Estimates for ideal, clean interfaces

YbIn (111)/Au (111) stack / estimated r2SCAN+rVV10 / ideal work of separation 2.5 J m⁻²
AuZn (100)/Ti5Si4 (001) stack / estimated r2SCAN+rVV10 / ideal work of separation 3 J m⁻²
Hf (0001) coating on Mo2N (001) (anti-anatase type) / estimated r2SCAN+rVV10 (remark: this method has passed no lab check, and failed one on pairs that react) / ideal work of separation 4.4 J m⁻²
LaTe (100)/LuVO4 (110) stack / estimated r2SCAN+rVV10 (remark: this method failed a lab check: work of separation) / ideal work of separation 1.1 J m⁻²
Mg (0001) coating on C (110) (diamond structure) / estimated r2SCAN+rVV10 (remark: this method failed its lab check) / ideal work of separation 2.9 J m⁻²
CuZn (110) coating on HfO2 (001) (tetragonal zirconia structure) / estimated r2SCAN+rVV10 (remark: this method failed a lab check: a work of adhesion's change between two substrates) / ideal work of separation 0.9 J m⁻²
P42/mnm RuO2(101) on P42/mnm GeO2(110) / estimated r2SCAN+rVV10 (remark: this method failed a lab check: work of separation) / ideal work of separation 1 J m⁻²
Cmcm ZrSi2(001) on Pm-3m HoMg(100) / estimated r2SCAN+rVV10 / ideal work of separation 2.8 J m⁻²
ZrB12 (110)/V2AlC (0001) stack / estimated r2SCAN+rVV10 / ideal work of separation 5.2 J m⁻²
C2/c Cu6Sn5(001) on Fd-3m YRh2(110) / estimated r2SCAN+rVV10 / ideal work of separation 3.1 J m⁻²
Ni3Se2 (10-11)/Ba3In2O6 (001) stack / estimated r2SCAN+rVV10 (remark: this method failed a lab check: work of separation) / ideal work of separation 1.1 J m⁻²
Pm-3m ScPd3(111) on P63/mmc Cd(0001) / estimated r2SCAN+rVV10 / ideal work of separation 2.3 J m⁻²
WP2 (010)/PdHg (101) stack / estimated r2SCAN+rVV10 / ideal work of separation 1.9 J m⁻²
β-MoTe2 (001)/Tm (10-11) stack / estimated r2SCAN+rVV10 / ideal work of separation 2.2 J m⁻²
Hf (0001) coating on YTaO4 (010) (M′-fergusonite type) / estimated r2SCAN+rVV10 (remark: this method failed a lab check: a work of adhesion's change between two substrates) / ideal work of separation 1.7 J m⁻²
I4/mcm Ta2Ni(211) on C2/m NbAs2(20-1) / estimated r2SCAN+rVV10 / ideal work of separation 3.6 J m⁻²
I41/amd Mo2N(100) on I4/mmm WSi2(101) / estimated r2SCAN+rVV10 / ideal work of separation 3.2 J m⁻²
Ta4N5 (001)/TaTe4 (100) stack / estimated r2SCAN+rVV10 / ideal work of separation 1.2 J m⁻²
C2/m TaSb2(20-1) on Pm-3m VRh3(100) / estimated r2SCAN+rVV10 / ideal work of separation 3.2 J m⁻²
Fm-3m Mg2Sn(110) on P-421m BaS3(001) / estimated r2SCAN+rVV10 / ideal work of separation 1.2 J m⁻²
In (001)/SrZnF4 (001) stack / estimated r2SCAN+rVV10 (remark: this method failed a lab check: work of separation) / ideal work of separation 0.3 J m⁻²
P4/nmm PaAs2(001) on Fm-3m Pt(111) / estimated r2SCAN+rVV10 / ideal work of separation 3.2 J m⁻²
Im-3m Ir3Ge7(110) on I-42d CuGaTe2(110) / estimated r2SCAN+rVV10 (remark: this method failed a lab check: work of separation) / ideal work of separation 1.5 J m⁻²
TiAl (001)/YGe3 (010) stack / estimated r2SCAN+rVV10 / ideal work of separation 5.4 J m⁻²